Estimates, from a fitted model

# ML-estimated index of refraction
K₇Eu₃Sn₂Cl₂₁ 1.60
Cs₃Ti₃CrO₉ 1.99
CaAs₂S₄F₄ 1.86
RbScW₂S₈ 2.49
Gd0.29Dy0.71FeO3 2.33
NiGeO₃ 2.02
Rb₂Pb₂S₃O₁₂ 1.74
AsNiB₃O₇ 1.81
NaCuH₈O₄F₃ 1.46
Mg₅Zn₅Si₂O₁₄ 1.75
Ta₄Ga₃H₃O₁₆ 2.03
BaNa₀.₀₂Li₀.₉₈F₃ 1.54
Fe₂IO₄F 2.23
Tl3AsTe3 (R3m) 3.84
Ca2CoMoO6 2.22
Cs₀.₃Na₀.₇F 1.39
Ga(HO)₃ 1.65
GaH₁₂CS₆Br₇ 1.85
H₂PtSe₂O₈ 1.93
Cs₂RbGaCl₆ 1.60
Ca₃Y₂SnH₁₂S₁₃ 2.16
F2 1.41
Li₂Mg₂Cr₃Se₁₂ 3.17
Co3AsSe4Cl 3.39
BaRbF₃ (Pm3̄m) 1.42
Na₂PtCl₆ 1.81
BaH₂CBrO₃ (C2/m) 1.70
Fe₃Ba₅F₁₉ 1.54
InCsO₂ 1.89
ammonium copper trifluoride 1.52
Zn0.9071Cd0.0789Te0.755Sb0.259 3.01
Al0.22Ga0.78N 2.27